Estimated by a model fitted to DFT

ML-predicted r2SCAN+rVV10 gives a Ta$_{3}$N$_{5}$(110)/Cs$_{2}$PtC$_{2}$(10$\bar{1}$0) stack an ideal work of separation (W$_{sep}$) of 0.83 J/m².
ML-predicted r2SCAN+rVV10 predicts that a PbCl$_{2}$(001)/Cu$_{2}$MgSiS$_{4}$(010) stack has an ideal work of separation (W$_{sep}$) of 0.31 J/m².
ML-predicted r2SCAN+rVV10 gives P4/mmm MnGa(001) on Fm-3m Cs2PtCl6(100) (remark: this method failed a lab check: work of separation) an ideal work of separation (W$_{sep}$) of 0.46 J/m².
ML-predicted r2SCAN+rVV10 gives a Si(100)/BaSrTi$_{2}$O$_{6}$(100) [perovskite (110)] stack an ideal work of separation (W$_{sep}$) of 1.6 J/m².
ML-predicted r2SCAN+rVV10 gives Pnnm PtGe2(010) on Fm-3m MgS(100) (remark: this method failed a lab check: work of separation) an ideal work of separation (W$_{sep}$) of 0.49 J/m².
ML-predicted r2SCAN+rVV10 predicts that a rhombohedral Al$_{2}$O$_{3}$(01$\bar{1}$2)/Na$_{2}$Te(110) stack has an ideal work of separation (W$_{sep}$) of 0.5 J/m².
ML-predicted r2SCAN+rVV10 gives a Pd$_{4}$Se(100)/SnF$_{4}$(001) stack (remark: this method failed a lab check: work of separation) an ideal work of separation (W$_{sep}$) of 0.52 J/m².
ML-predicted r2SCAN+rVV10 gives a MnAs(10$\bar{1}$0)/GeSe(100) stack (remark: this method failed a lab check: work of separation) an ideal work of separation (W$_{sep}$) of 0.45 J/m².
ML-predicted r2SCAN+rVV10 gives a Bi$_{3}$Se$_{4}$(0001)/RbNdO$_{2}$(0001) stack (remark: this method failed a lab check: work of separation) an ideal work of separation (W$_{sep}$) of 0.3 J/m².
ML-predicted r2SCAN+rVV10 gives F-43m ZnTe(111)B on R-3m RbPrSe2(0001) an ideal work of separation (W$_{sep}$) of 0.41 J/m².
ML-predicted r2SCAN+rVV10 gives a TiAl(001)/YbIn(111) stack an ideal work of separation (W$_{sep}$) of 2.88 J/m².
ML-predicted r2SCAN+rVV10 gives Fm-3m ZrC(100) on Fm-3m LaH2(111) an ideal work of separation (W$_{sep}$) of 1.88 J/m².
ML-predicted r2SCAN+rVV10 predicts that an α-W(111)/CaTiO$_{3}$(010) stack (remark: this method failed a lab check: work of separation) has an ideal work of separation (W$_{sep}$) of 2.56 J/m².
ML-predicted r2SCAN+rVV10 gives Pb(001) on a CaF$_{2}$(111) substrate (remark: this method failed a lab check: a work of adhesion's change between two substrates) a separation work of 0.27 J/m².
ML-predicted r2SCAN+rVV10 gives a LaSe(100)/PbS(110) stack (remark: this method failed a lab check: work of separation) an ideal work of separation (W$_{sep}$) of 1 J/m².
ML-predicted r2SCAN+rVV10 predicts that a VH$_{2}$(111)/YbIn(110) stack has an ideal work of separation (W$_{sep}$) of 2 J/m².
ML-predicted r2SCAN+rVV10 predicts that a NbIr(100)/YCu$_{5}$(0001) stack has an ideal work of separation (W$_{sep}$) of 4.13 J/m².
ML-predicted r2SCAN+rVV10 gives Sr(001) on a Ti-ended Ti$_{2}$GaC(0001) substrate (remark: this method has passed no lab check, and failed one on pairs that react) a separation work of 1.67 J/m².
ML-predicted r2SCAN+rVV10 predicts that Cmcm NiB(111) on Pmmn TaNi3(010) has an ideal work of separation (W$_{sep}$) of 4.51 J/m².
ML-predicted r2SCAN+rVV10 predicts that an YIr$_{2}$(100)/TaIr$_{3}$(100) stack has an ideal work of separation (W$_{sep}$) of 5.42 J/m².
ML-predicted r2SCAN+rVV10 predicts that I4/mmm SnF4(001) on P4/nmm ThOTe(001) has an ideal work of separation (W$_{sep}$) of 0.6 J/m².
ML-predicted r2SCAN+rVV10 gives a Tc(0001)/KHoS$_{2}$(0001) stack (remark: this method failed a lab check: work of separation) an ideal work of separation (W$_{sep}$) of 0.4 J/m².
ML-predicted r2SCAN+rVV10 gives Nb(110) on GaPO4(01−12) (berlinite structure) (remark: this method failed a lab check: a work of adhesion's change between two substrates) a separation work of 2.27 J/m².
ML-predicted r2SCAN+rVV10 predicts that Pa-3 SrN2O6(110) on F-43m HfPdSn(110) has an ideal work of separation (W$_{sep}$) of 1.83 J/m².
ML-predicted r2SCAN+rVV10 predicts that I41/amd Sn(110) on I-42d CuInTe2(103) (remark: this method failed a lab check: work of separation) has an ideal work of separation (W$_{sep}$) of 0.75 J/m².
ML-predicted r2SCAN+rVV10 gives a Nb$_{3}$Au(111)/Cu(100) stack an ideal work of separation (W$_{sep}$) of 3.41 J/m².
ML-predicted r2SCAN+rVV10 gives TiN(001) on a SrO(110) substrate (remark: this method failed a lab check: a work of adhesion's change between two substrates) a separation work of 1.4 J/m².
ML-predicted r2SCAN+rVV10 gives Pm-3m TbHg(111) on P4/nmm SnO(001) (remark: this method failed a lab check: work of separation) an ideal work of separation (W$_{sep}$) of 1.27 J/m².
ML-predicted r2SCAN+rVV10 gives a TaN(11$\bar{2}$0) [P$\bar{6}$m2]/NbRh$_{3}$(100) stack an ideal work of separation (W$_{sep}$) of 4.31 J/m².
ML-predicted r2SCAN+rVV10 predicts that Fd-3m YRh2(111) on P4/nmm BiOBr(001) (remark: this method failed a lab check: work of separation) has an ideal work of separation (W$_{sep}$) of 1.19 J/m².
ML-predicted r2SCAN+rVV10 gives a CuMnAs(001)/LaRh$_{2}$(110) stack an ideal work of separation (W$_{sep}$) of 3.21 J/m².
ML-predicted r2SCAN+rVV10 predicts that a RuO$_{2}$(110)/Ti$_{3}$B$_{4}$(001) stack has an ideal work of separation (W$_{sep}$) of 5.83 J/m².